Estimated by a model fitted to DFT

ML-predicted r2SCAN+rVV10 run on Ti(10-11)/Cs2ZrCl6(110) (remark: this method failed a lab check: work of separation) finished: work per unit area to separate the interface into two free surfaces = 0.94 J m⁻²
ML-predicted r2SCAN+rVV10 run on Nb2Se(100)/Rh(100) finished: work per unit area to separate the interface into two free surfaces = 3.68 J m⁻²